| crystal | theory | remark | φ$_{Bn}$ [eV] |
|---|---|---|---|
| V$_2$Ga$_5$ contact on Si(001), with Pt segregated at the interface | ML-r2SCAN with HSE06 band edges | this method failed a lab check | 0.62 |
| LaB$_6$ contact on ZnS(001) | ML-r2SCAN with HSE06 band edges | this method failed a lab check | 0.94 |